Surrogate-model predictions

ML-estimated HSE06 gives Al on Si's site next to interstitial Fe in α-quartz SiO2 a neutral binding energy of 4.44 eV.

estimated HSE06 gives one K atom in an interstitial position directly beside a single Y atom replacing Ca in fluorite CaF2 a binding energy in the neutral charge state of 1.53 eV.

ML-estimated HSE06 predicts that B on In's site next to interstitial Cr in zinc-blende InP has a binding energy (positive if they attract) (B_In(0) + Cr_i(0) → B_In–Cr_i(0)) of 0.29 eV.

ML-estimated HSE06 predicts that a nearest-neighbor pair of a Si_Y substitution and C replacing an O atom in bixbyite Y2O3 (remark: shallow levels aren't counted) has a ε(+1/0) above the valence band maximum of 3.45 eV.